Machine-learned estimates follow: all values approximate what the named method would give, and none is a calculation or measurement. Some random noise has been added.

We consider a pair of adjacent defects in ZnSe (F-43m) comprising substitutional Fe on the Zn site and Cl at a site normally held by Se, for which the surrogate HSE06 binding energy (energy released when two neutral defects form a neutral pair) is 0.8 eV.
We report the surrogate HSE06 pair binding strength (energy by which the neutral pair lies below its separate neutral constituents) for a vacant Mo site and substitutional W on the Mo site side by side in monolayer MoSe2 as 1.0 eV.
In the case of the first-neighbour pair formed by an interstitial W atom and Mg on the Ge sublattice in SiGe (F-43m) (remark: all defects neutral), the defect-defect binding energy from surrogate HSE06 is 2.2 eV.
In this work, the relaxed interfacial work of separation for the CuAu(101)/rock salt-type NaF(001) interface with 6.4 atoms of H per square nanometre (remark: this method failed a lab check: a work of adhesion's change between two substrates) at the surrogate r2SCAN+rVV10 level is 0.3 J/m².
Applied to B at a site normally held by Si at the interface of Si(110) with an overlayer of Pb (remark: an idealized interface), surrogate r2SCAN gives the segregation energy per atom (most stable interface position minus a position inside the semiconductor) as -0.4 eV.
With surrogate HSE06, the defect-pair binding energy for one Co atom in an interstitial position and Bi occupying one O site side by side in CeO2 (remark: all defects neutral) is 2.1 eV.
Our surrogate HSE06 estimate of the pair binding energy for S at an interstitial site and one Li atom in an interstitial position side by side in InP (F-43m) (remark: all defects neutral) is about 0.9 eV.
We consider an interstitial C atom at the buried interface of Yb (fcc)-covered Si(110) (remark: an idealized interface), for which the surrogate r2SCAN dopant segregation energy (positive if the dopant prefers the semiconductor interior to every interface site) is about -1.9 eV.
Surrogate r2SCAN | the In(101)/VC(001) (rock salt structure) boundary decorated with B at a coverage of 0.89 ML (remark: not checked against measurements) | work of adhesion (energy per area to part the interface into relaxed surfaces, leaving the impurity where the energy is lower) | 0.7 J/m²
Method: surrogate HSE06; property: overall binding energy; structure: a cluster of three Ga and one Be substituted next to a vacancy in Ge (Fd-3m) (remark: all defects neutral); value: about 2.21 eV.
The surrogate r2SCAN functional places the work of separation (relaxed, with the impurity staying on whichever surface gives the lower energy) for Ta(110) on GaN(10-10) (wurtzite structure) with Cl at 0.89 monolayer coverage where the two meet (remark: not checked against measurements) at 0.2 J/m2.
According to surrogate r2SCAN+rVV10, the work of separation after relaxation for Pt(001) bonded to PtCoO2(01-12) (delafossite structure) with O impurities at 7.2e14 cm⁻² in between (remark: this method has passed no lab check, and failed one on pairs that react) equals 2.28 J/m2.
The binding energy (cost of moving the two defects far apart, all species neutral) obtained with surrogate HSE06 for SiGe with Y substituting for Ge sitting right next to the Hf_Si substitutional defect is 2.3 eV.
The surrogate HSE06 functional places the binding energy (separated minus paired, all defects neutral) for interstitial Mn paired with one Na atom in an interstitial position at nearest-neighbour distance in Hf0.5Zr0.5O2 in hafnia's polar orthorhombic form, with Hf and Zr in alternate (001) planes at 1.01 eV.
